# Neural-network predictions for real and hypothetical materials

When trigonal AgBa$_{3}$FO$_{12}$P$_{3}$Y (space group P$\bar{3}$) is calculated with ML-r²SCAN, the mean electron effective mass is 0.6 electron masses. We ran ML-r²SCAN on tetragonal HgSbScTe (space group P4/mmm) and found that its formation energy is -0.6 eV per atom. When amorphous Al65Hf22La13 oxide is calculated with ML-r2SCAN with HSE06's shift (remark: a learned potential made the glass; this method failed a lab check), the estimated Tauc gap is 6.0 eV. We ran ML-r2SCAN with HSE06 band edges on the Si(111)/Ti$_{3}$Rh$_{5}$ interface, with segregated Ti (remark: this method failed a lab check) and found that its electron barrier is 0.5 eV. When La8Sb3P3 (space group C2) is calculated with ML-r2SCAN+rVV10, the formation energy is -1.5 eV per atom. When F on O's site in MgAl2O4 (space group I-42d) (in the growth that favours it most) is calculated with ML-r2SCAN with HSE06 band edges (remark: further charges may be stable), the formation energy with Fermi level in mid gap is -0.4 eV. When tetragonal Nb$_{2}$O$_{3}$Ti (space group P4/mmm) is calculated with ML-r2SCAN+U, the estimated band gap is 0.0 eV. We ran ML-r2SCAN+rVV10 on a neutral As vacancy in cubic YAs (yttrium arsenide) (space group Fm$\bar{3}$m) (arsenic chemical potential at its upper limit) and found that its formation energy is 3.8 eV.